Machine-learning estimates, not calculations

According to ML-estimated DFT-HSE06, a defect pair of a sodium atom occupying a hafnium lattice site and an interstitial lithium atom in monoclinic hafnia (space group P21/c, #14) (remark: shallow levels aren't counted) has a (+/2+) charge transition level below the CBM of 5.38 eV. At the ML-DFT-HSE06 level, Cl on O's site next to W on Ti's site in anatase TiO2 (space group I41/amd) (remark: shallow levels aren't counted) shows a (+/2+) charge transition level below the CBM of 0.33 eV. At the surrogate DFT-HSE06 level, a defect pair of a boron atom occupying a hafnium lattice site and an indium atom occupying a hafnium lattice site in ordered Hf0.5Zr0.5O2 (space group Pc, #7) (an ordered alloy) (remark: shallow levels aren't counted) shows a (0/+) charge transition level below the CBM of 4.83 eV. According to estimated DFT-HSE06, a defect pair of substitutional sulfur and an interstitial vanadium atom in germanium (Ge) (remark: shallow levels aren't counted) has a (0/+) charge transition level below the CBM of 0.15 eV. According to surrogate DFT-HSE06, Cd on Y's site next to interstitial Cu in cubic Y2O3 (space group Ia-3) (remark: shallow levels aren't counted) has a (2+/3+) charge transition level below the CBM of 5.59 eV. According to ML-estimated DFT-HSE06, a defect pair of an yttrium atom occupying a silicon lattice site and an interstitial nickel atom in 4H-silicon carbide (remark: shallow levels aren't counted) has a (0/+) charge transition level below the CBM of 2.33 eV. According to estimated DFT-HSE06, In on Be's site next to Mg on Be's site in wurtzite BeO (space group P63mc) (remark: shallow levels aren't counted) has a (-/+) charge transition level below the CBM of 2.47 eV. According to ML-predicted DFT-HSE06, a vacancy of N next to interstitial Na in wurtzite GaN (space group P63mc) (remark: shallow levels aren't counted) has a (+/2+) charge transition level below the CBM of 0.8 eV. According to ML-DFT-HSE06, a defect pair of a carbon atom occupying an aluminum lattice site and an interstitial potassium atom in alpha-aluminum oxide (space group R-3c, #167) (remark: shallow levels aren't counted) has a (0/+) charge transition level below the CBM of 3.67 eV. At the surrogate DFT-HSE06 level, a defect pair of an interstitial cobalt atom and a native zinc interstitial in zinc oxide (ZnO) (remark: shallow levels aren't counted) shows a (3+/4+) charge transition level below the CBM of 1.92 eV. According to ML-estimated DFT-HSE06, La on Si's site next to P on Si's site in Si2N2O (space group Cmc21) (remark: shallow levels aren't counted) has a (2-/0) charge transition level below the CBM of 1.39 eV. According to ML-predicted DFT-HSE06, a defect pair of a manganese atom occupying a silicon lattice site and an interstitial copper atom in zircon (ZrSiO4) (remark: shallow levels aren't counted) has a (3+/4+) charge transition level below the CBM of 6.31 eV.